{"formula": "Al(110) contact to 1L α-In2Se3 (tetrahedral In down)", "xc": "ML-r2SCAN+rVV10", "rigid work of separation [J/m^2]": 0.7}
{"formula": "TiN(100) contact to 1L HfSe2", "xc": "ML-r2SCAN+rVV10", "rigid work of separation [J/m^2]": 0.9}
{"formula": "WSi2(110) contact to 1L PdSe2", "xc": "ML-r2SCAN+rVV10", "rigid work of separation [J/m^2]": 2.4}
{"formula": "Al(110) contact to 1L TiS3", "xc": "ML-r2SCAN+rVV10", "rigid work of separation [J/m^2]": 2.1}